Predictions of a model fitted to DFT for materials that may not exist (not first-principles results):

[ML-r2SCAN] IrGe on InAlAs2(001): interface energy = 0.94 J/m²
[ML-r2SCAN] Rb2Co3Se4 [Ibam] (remark: without LO-TO splitting): highest zone-center phonon = 251 cm-1
[ML-r²SCAN+rVV10] orthorhombic Y3As2Te [Immm, #71]: bulk modulus = 78 GPa
[ML-r2SCAN] tetragonal AuSn4Cr2Zn4ScCa2 [P4mm, #99]: plasma frequency = 3.17 eV
[ML-r²SCAN+rVV10] cubic ScTeI [F-43m, #216]: shear modulus = 13.8 GPa
[ML-r²SCAN+rVV10] Zn(0001) on N-ended Ta2N(11−21) (ε-Fe2N structure) (remark: this method failed a lab check): work of separation = 1.30 J/m²
[ML-r²SCAN+rVV10] amorphous Zn0.67In0.18Si0.15Ox (remark: a learned potential made the glass): formation energy = -1.88 eV/atom
[ML-r2SCAN] amorphous Mg0.58Si0.38Ti0.04Ox (remark: a learned potential made the glass): formation energy = -2.94 eV/atom
[ML-r2SCAN] hexagonal Rh [P6/mmm, #191], isolated La impurity: heat of solution from its element = 0.11 eV
[ML-r2SCAN] HfO2 covered by crystalline Ag3Cu (remark: a learned potential made the glass; this method failed a lab check): effective work function = 4.27 eV
[ML-r2SCAN] triclinic Ru5Ni4Co9Sc3 [P-1, #2], (1-10)-oriented surface: surface energy = 2.27 J/m2
[ML-HSE06 + spin-orbit coupling] In0.125Al0.875As0.25Sb0.75/In0.0625Al0.9375Sb on In0.75Al0.25As(110) (remark: this method failed a lab check): electron barrier from the first layer into the second = -0.07 eV
[ML-r²SCAN+rVV10] orthorhombic GeNbSbSe5 [Cmcm, #63]: formation energy = -0.50 eV/atom
[ML-r²SCAN+rVV10] amorphous As–Sb–Se (10 at.% As, 33 at.% Sb and 57 at.% Se) (remark: a learned potential made the glass): density = 5.10 g/cm³
[ML-r2SCAN] amorphous Ni–Mo–Si (68 at.% Ni, 11 at.% Mo and 21 at.% Si) (remark: a learned potential made the glass; the modulus is about 15% above a fully relaxed glass's): Young's modulus = 141 GPa
[ML-r²SCAN+rVV10] amorphous zinc strontium oxide (Sr/(Zn+Sr) = 0.07) (remark: a learned potential made the glass): density = 5.42 g/cm³